Estimated by a model fitted to DFT

According to ML-r2SCAN+rVV10, the trigonal Sb2Te(0001)/bcc Cr(110) interface has a work of separation of 1.92 J m-2.
According to ML-r2SCAN+rVV10, the cubic VH2(111)/α-CaF2(111) interface (remark: this method failed a lab check: work of separation) has a work of separation of 0.42 J m-2.
According to ML-r2SCAN+rVV10, the hexagonal LaZn5(0001)/orthorhombic YAlO3(110) interface (remark: this method failed a lab check: work of separation) has a work of separation of 1.35 J m-2.
At the ML-r2SCAN+rVV10 level, the rhombohedral Bi(01-12)/3C-Ag(110) interface shows a work of separation of 1.31 J m-2.
According to ML-r2SCAN+rVV10, Pmmn Ag3Sn(100) on P6/mmm ThNi2(10-11) has a work of separation of 2.17 J m-2.
According to ML-r2SCAN+rVV10, Pt(111) bonded to RhSi(001) (remark: this method has passed no lab check, and failed one on pairs that react) has a work of separation of 3.5 J m-2.
At the ML-r2SCAN+rVV10 level, Fm-3m LaBi(100) on Im-3m V(110) shows a work of separation of 2.11 J m-2.
According to ML-r2SCAN+rVV10, Im-3m W(110) on P-4m2 CdZnTe2(100) [zincblende (110)] (remark: this method failed a lab check: work of separation) has a work of separation of 1.88 J m-2.